Surrogate-model predictions

Nb₂O₅(111)–Pd(001) interface
functional: ML-r2SCAN+rVV10
remark: this method failed a lab check: a work of adhesion's change between two substrates
reversible work per unit area to separate the interface into two free surfaces: 1.13 J/m2

Al(111) [Fm3̄m] on a KPrS₂(101̄4) [R3̄m] substrate
functional: ML-r2SCAN+rVV10
remark: this method failed a lab check: work of separation
work per unit area to separate the interface into two free surfaces: 0.56 J/m2

SrRuO₃(010) [Pnma] on a Ga₂AsP(001) [P4̄m2] [zincblende (100)] substrate
functional: ML-r2SCAN+rVV10
remark: this method failed a lab check: work of separation
work per unit area to separate the interface into two free surfaces: 2.06 J/m2

CaO₂H₂(0001) [P3̄m1] on a RbErS₂(0001) [R3̄m] substrate
functional: ML-r2SCAN+rVV10
work per unit area to separate the interface into two free surfaces: 0.22 J/m2

P63/mmc Ti(0001) on P21/c Ba2TiO4(001)
functional: ML-r2SCAN+rVV10
remark: this method failed a lab check: work of separation
work per unit area to separate the interface into two free surfaces: 1.5 J/m2

Ni₂Ge(100) [Pnma] on a SrCeN₂(101̄4) [R3̄m] substrate
functional: ML-r2SCAN+rVV10
remark: this method failed a lab check: work of separation
work per unit area to separate the interface into two free surfaces: 2.37 J/m2

NiSi₂(111) [Fm3̄m] on a MgSb₂O₆(001) [P4₂/mnm] substrate
functional: ML-r2SCAN+rVV10
remark: this method failed a lab check: work of separation
work per unit area to separate the interface into two free surfaces: 3.39 J/m2

TiB₂(0001) [P6/mmm] on a NdB₆(111) [Pm3̄m] substrate
functional: ML-r2SCAN+rVV10
work per unit area to separate the interface into two free surfaces: 4.26 J/m2

V₂AlC(0001) [P6₃/mmc] on a SrS(100) [Fm3̄m] substrate
functional: ML-r2SCAN+rVV10
remark: this method failed a lab check: work of separation
work per unit area to separate the interface into two free surfaces: 1.31 J/m2

Bi₂O₂S(021) [Pnnm] on a K₂PdCl₆(111) [Fm3̄m] substrate
functional: ML-r2SCAN+rVV10
work per unit area to separate the interface into two free surfaces: 0.33 J/m2

IrO₂(110) [P4₂/mnm] on a Ba₂PbO₄(001) [I4/mmm] substrate
functional: ML-r2SCAN+rVV10
remark: this method failed a lab check: work of separation
work per unit area to separate the interface into two free surfaces: 0.98 J/m2

IrO₂(110) [P4₂/mnm] on a Ti₂AlC(0001) [P6₃/mmc] substrate
functional: ML-r2SCAN+rVV10
work per unit area to separate the interface into two free surfaces: 5.87 J/m2

CdS(100) [F4̄3m] on a CuRhO₂(101̄1) [R3̄m] substrate
functional: ML-r2SCAN+rVV10
work per unit area to separate the interface into two free surfaces: 1.61 J/m2

Hf₅Al₃N(101̄1) [P6₃/mcm] on a RuAl(110) [Pm3̄m] substrate
functional: ML-r2SCAN+rVV10
work per unit area to separate the interface into two free surfaces: 3.79 J/m2

Rh(100) [Fm3̄m] on an YB₂(101̄1) [P6/mmm] substrate
functional: ML-r2SCAN+rVV10
work per unit area to separate the interface into two free surfaces: 4.32 J/m2

HfMo₂(110) [Fd3̄m] on an Y₂BiO₂(101) [I4/mmm] substrate
functional: ML-r2SCAN+rVV10
work per unit area to separate the interface into two free surfaces: 2.57 J/m2

NdAlO₃(101̄4) [R3̄c] on a ZnS(110) [F4̄3m] substrate
functional: ML-r2SCAN+rVV10
work per unit area to separate the interface into two free surfaces: 0.89 J/m2

Hf₃AlN(010) [Cmcm] on a WP₂(010) [Cmc2₁] substrate
functional: ML-r2SCAN+rVV10
work per unit area to separate the interface into two free surfaces: 3.47 J/m2

ZrPtGe(100) [Pnma] on a BaMoO₄(101) [I4₁/a] substrate
functional: ML-r2SCAN+rVV10
remark: this method failed a lab check: work of separation
work per unit area to separate the interface into two free surfaces: 1.77 J/m2

V-terminated VB₂(0001)–La(111) interface
functional: ML-r2SCAN+rVV10
remark: this method has passed no lab check, and failed one on pairs that react
reversible work per unit area to separate the interface into two free surfaces: 3.08 J/m2

Ta₂N(0001) [P3̄1m] on a Ni(111) [Fm3̄m] substrate
functional: ML-r2SCAN+rVV10
work per unit area to separate the interface into two free surfaces: 5.66 J/m2

Cd(0001) [P6₃/mmc] on a CdTe(111)B [F4̄3m] substrate
functional: ML-r2SCAN+rVV10
remark: this method failed a lab check: work of separation
work per unit area to separate the interface into two free surfaces: 0.65 J/m2

NbIr(110) [P4/mmm] on a Ba₃SnO(100) [Pm3̄m] substrate
functional: ML-r2SCAN+rVV10
work per unit area to separate the interface into two free surfaces: 2.26 J/m2

Pt₃Ge₂(100) [Pnma] on a K₂S(110) [Fm3̄m] substrate
functional: ML-r2SCAN+rVV10
remark: this method failed a lab check: work of separation
work per unit area to separate the interface into two free surfaces: 1.19 J/m2